Estimates, from a fitted model

ML-estimated highest optical phonon frequency (Na2HgGeS4): 54.0 meV

ML-estimated highest optical phonon frequency (SGeAs): 46.0 meV